Surrogate-model predictions

{"compound": "F-43m ScAuSn(110) on P213 FeSi(100)", "method": "ML-predicted r2SCAN+rVV10", "ideal work of separation (W_sep) [J/m2]": 2.84}
{"compound": "P-31m SrSb2O6(11-20) on P-3m1 Ge2As2Te5(0001)", "method": "ML-predicted r2SCAN+rVV10", "ideal work of separation (W_sep) [J/m2]": 0.38}
{"compound": "Bi2SiO5(100) with a cubic PbTiO3(110) overlayer", "method": "ML-predicted r2SCAN+rVV10", "ideal work of separation (W_sep) [J/m2]": 1.75}
{"compound": "SnSe(010) (Cmcm) with a Sc2O3(100) overlayer", "method": "ML-predicted r2SCAN+rVV10", "ideal work of separation (W_sep) [J/m2]": 0.78}